Estimates, from a fitted model

# ML-estimated volume per atom [Å³]; ML-estimated elastic modulus E [GPa]; ML-estimated bulk modulus [gigapascals]; ML-estimated enthalpy of formation [eV/atom]
SiH11SeC5N 10.9 10.5 9 -0.17
Ca6As9H5O28 12.8 80 60 -2.0
GaC2SeI3F6 24 13.9 11 -1.3
DyCd3 23 75 63 -0.33
Ga3Ir27B14 12.0 261 310 -0.22
SmIn2Ni 21 99 80 -0.53
Rb2Tc6HgO23 16.3 30.7 24 -1.5
EuSn4Ir 24 95 77 -0.55
CsNa2AgO2 19.7 39.5 36 -1.2
Co2C7S2O7 (P212121) 17.7 21.8 14 -0.66
BaIn2Ti2O7I2 (P-1) 19.0 68 49 -2.5
K2CaSe2O6 16.5 52 37 -1.9
CsH2Zn2C3N3O 16.4 26.3 20 -0.38
Li2As2PdO7 (C2/c) 12.8 59 44 -1.6
PrZnO3 12.2 159 160 -2.7
RbCaBe2B2O6F 11.5 108 71 -3.0
SbN6Se7Cl 23 19.1 14 0.34
Cd3Sn3W9SO4 16.2 166 160 -0.44
B3PH2O8 9.5 85 45 -2.3
LiS2NO4Br2 18.8 18.5 12 -0.9
VSi2H5SN3O3 11.4 58 40 -1.3
Fe3P2H14O15F3 (P-1, triclinic) 9.2 63 43 -1.5
Rb2In2P2S9 27 28.7 20 -0.8
AlH4Ge6Cl2N2 17.9 38.7 25 -0.41
K2LiV5H10O19 11.3 42.5 30 -1.8
NiIn3Te5 31 39.8 30 -0.37
Cu7H7IS2 13.0 52 42 -0.11
K2MoO8PPr 15.9 60 44 -2.7
CsDyF4 18.6 48.7 43 -4.0
La4Ga16Co3 18.8 131 90 -0.52
Zr2TeH16N3O6F9 9.9 30.0 26 -1.6
Cs4Au6Te5 37 20.0 16 -0.60